Surrogate-model predictions

A C atom occupying a N site paired with a Sn atom occupying an Al site in wurtzite AlN was studied in ML-estimated HSE06, where its energy lowering upon pairing, C_N(-1) + Sn_Al(+1) → C_N–Sn_Al(0) equals 1.4 eV. Within ML-HSE06, Ta on Mo's site next to interstitial Be in 2H-MoS2 (P63/mmc) is found to have a fixed-charge binding energy (q = 0) of 0.47 eV. Within ML-predicted HSE06, W occupying one Ga site adjacent to the Sc-on-Ga substitution in wurtzite GaN is found to have a binding energy of the complex formed via Sc_Ga(0) + W_Ga(+3) → Sc_Ga–W_Ga(+3) of 0.08 eV. Within ML-estimated HSE06, the Sr_Ge-Ta_Ge pair in rutile GeO2 (P42/mnm) is found to have a binding energy with pair and constituents neutral of 3.45 eV. The Ga-on-Hf substitution immediately neighbouring the Li_Zr substitutional defect in Hf0.5Zr0.5O2 in hafnia's polar orthorhombic form, with Hf and Zr in alternate (001) planes was studied in ML-estimated HSE06, where its binding energy with pair and constituents neutral equals 1.14 eV. Within ML-HSE06, In on Si's site next to S on C's site in 4H-SiC is found to have a binding energy (positive if they attract) (between neutral defects) of 3.25 eV. The Ga vacancy directly beside substitutional Sb on the In site in InGaZnO4 (P2/m) (an ordered alloy) was studied in ML-estimated HSE06, where its binding energy (positive if they attract) (Fermi level at the valence band's top) equals 0.2 eV. Within surrogate HSE06, the Be_i defect immediately neighbouring one Zn atom in place of a host Ga atom in β-Ga2O3 (C2/m) is found to have a binding energy (positive if they attract) (Zn_Ga(-1) + Be_i(+2) → Zn_Ga–Be_i(+1)) of 1.29 eV. Within ML-estimated HSE06, a complex of Cl replacing an O atom and Ge on the Mg site in rock-salt MgO is found to have a complex binding energy with E_F at the valence band's top of -0.72 eV. Within estimated HSE06, Nb at a site normally held by Al as a nearest neighbour of the Fe_Al substitutional defect in α-Al2O3 (R-3c) is found to have a binding energy (positive if they attract) (Fe_Al(0) + Nb_Al(+2) → Fe_Al–Nb_Al(+2)) of 0.12 eV. The nearest-neighbour configuration of Hf occupying one In site and one Ni atom in an interstitial position in zinc-blende InP (F-43m) was studied in ML-predicted HSE06, where its complex binding energy with E_F at the conduction band's bottom equals 0.09 eV. The Ba_Ga-Si_As complex in zinc-blende GaAs was studied in estimated HSE06, where its binding energy with pair and constituents neutral equals 0.89 eV. The nearest-neighbour configuration of N substituting for O and W on the Zr sublattice in monoclinic ZrO2 was studied in surrogate HSE06, where its binding energy (positive if they attract) (N_O(+4) + W_Zr(+2) → N_O–W_Zr(+6)) equals -1.2 eV. Y on Hf's site next to interstitial Ni in ferroelectric orthorhombic HfO2 was studied in ML-predicted HSE06, where its binding energy of the neutral pair equals 3.06 eV. Si occupying one C site and the Fe interstitial side by side in diamond (C) was studied in ML-HSE06, where its pair binding energy (Si_C(0) + Fe_i(+2) → Si_C–Fe_i(+2)) equals 0.48 eV. The P_Si-Si_i pair in silicon was studied in ML-estimated HSE06, where its binding energy (positive if they attract) (P_Si(+1) + Si_i(-1) → P_Si–Si_i(0)) equals 1.2 eV. The Na_Si-Zr_Si complex in β-Si3N4 was studied in estimated HSE06, where its binding energy (positive if they attract) (Na_Si(-1) + Zr_Si(0) → Na_Si–Zr_Si(-1)) equals 0.68 eV. Within ML-predicted HSE06, selenium replacing an arsenic atom paired with a nickel atom at an interstitial site in zinc-blende BAs is found to have a charge-conserving binding energy for Se_As(+1) + Ni_i(0) → Se_As–Ni_i(+1) of 0.03 eV. A complex of the O vacancy and a Mn interstitial in anatase TiO2 (I41/amd) was studied in surrogate HSE06, where its energy released by the reaction v_O(+2) + Mn_i(+2) → v_O–Mn_i(+4) equals -0.16 eV.